Machine-learning estimates (not calculations):

AlSnTaO₆ in Pnc2 was studied in ML-r²SCAN+rVV10, where its effective mass of holes equals 2.74 m_0. Within ML-r²SCAN+rVV10, CaPbMgCl6 in P-1 is found to have an effective mass of holes of 1.99 m_0. Within ML-r²SCAN, La4O4Te3 in Amm2 is found to have an effective mass of holes of 0.46 m_0. Within ML-r²SCAN+rVV10, ZnInScTe₃Se in P1 is found to have an effective mass of holes of 0.56 m_0. SrMgPH in R3̄m was studied in ML-r²SCAN, where its effective mass of holes equals 0.89 m_0. Within ML-r²SCAN, Sc₄Zn₄Co₂O₁₃ in P4/mmm is found to have an effective mass of holes of 3.3 m_0. Within ML-r²SCAN+rVV10, Cs₅AuH₄ in Immm is found to have an effective mass of holes of 0.73 m_0. Within ML-r²SCAN+rVV10, Na₂PbS₂ in C2/c is found to have an effective mass of holes of 1.15 m_0.